Machine-learning estimates for possibly hypothetical materials:

When tetragonal Ca8Sb5Cl [I-4, #82] is calculated with ML-r2SCAN+rVV10, the hole mass (in the ab plane) is 0.45 m_e.
We ran ML-r2SCAN+rVV10 on Cs2AgAuBr6 [I4/mmm] and found that its hole mass (in the ab plane) is 0.240 m_e.
We ran ML-r2SCAN+U on MnSc2SnO6 [R3] and found that its hole mass (in the ab plane) is 9.6 m_e.
When tetragonal CaAu2F8 [I422, #97] is calculated with ML-r2SCAN, the hole mass (in the ab plane) is 4.4 m_e.
When tetragonal Rb3Si3H12I6N7 [I41/amd, #141] is calculated with ML-r2SCAN, the hole mass (in the ab plane) is 3.2 m_e.
When trigonal TlAsBr2 [P3m1, #156] is calculated with ML-r2SCAN+rVV10, the hole mass (in the ab plane) is 0.91 m_e.
When Zr3Sb2(PO4)6 [R3] is calculated with ML-r2SCAN, the hole mass (in the ab plane) is 12.5 m_e.
We ran ML-r2SCAN on tetragonal Ra2ZnF6 [I4/mmm, #139] and found that its hole mass (in the ab plane) is 2.66 m_e.
When tetragonal TaCrO4 [I41md, #109] is calculated with ML-r2SCAN, the hole mass (in the ab plane) is 4.4 m_e.
When SiFe2MoO6 [R3] is calculated with ML-r2SCAN+U, the hole mass (in the ab plane) is 6.2 m_e.
We ran ML-r2SCAN on rhombohedral sodium bromate [R3m, #160] and found that its hole mass (in the ab plane) is 3.02 m_e.
When rhombohedral ZnCr2SiO6 [R3, #146] is calculated with ML-r2SCAN+U, the hole mass (in the ab plane) is 5.2 m_e.